Properties predicted by machine learning (not calculations).

MnZn2IrO6 (P21/c), neutral O vacancy; ML-r²SCAN; vacancy-induced Δμ_tot 0.779 Bohr magnetons